Values estimated by a neural network for materials that may not exist (not first-principles results).

## monoclinic Ca4AgGe3N7 (P21/c)
ML-r2SCAN results
phonon contribution to the Helmholtz free energy (T = 50 K): 63 meV/atom

## monoclinic HgPtWS3 (P21/c)
ML-r2SCAN results
phonon contribution to the Helmholtz free energy (T = 50 K): 38 meV/atom

## Zn2BiGaO5 (Pnma)
ML-r2SCAN+U results
phonon contribution to the Helmholtz free energy (T = 50 K): 58 meV/atom

## triclinic C9H6N2O5 (P-1)
ML-r2SCAN results
phonon contribution to the Helmholtz free energy (T = 50 K): 186 meV/atom

## DyHf3Ta2Si7Ge (P-4)
ML-r2SCAN results
phonon contribution to the Helmholtz free energy (T = 50 K): 42 meV/atom

## orthorhombic CaSn3O7 (Pnma)
ML-r2SCAN results
phonon contribution to the Helmholtz free energy (T = 50 K): 67 meV/atom

## orthorhombic AuCrGeSe3 (Cmcm)
ML-r2SCAN results
phonon contribution to the Helmholtz free energy (T = 50 K): 25 meV/atom

## hexagonal SbOCN (P63mc)
ML-r2SCAN results
phonon contribution to the Helmholtz free energy (T = 50 K): 85 meV/atom